Surrogate-model predictions

baddeleyite-type hafnia, hydrogen at an interstitial site adjacent to vanadium at an interstitial site; ML-estimated HSE06; binding energy (positive if they attract) (H_i(-1) + vanadium_i(-1) → H_i–vanadium_i(-2)): 0.23 eV
wurtzite GaN, N occupying one Ga site and a single As atom replacing N side by side; ML-predicted HSE06; binding energy of the complex formed via As_N(0) + N_Ga(+1) → As_N–N_Ga(+1): 1.86 eV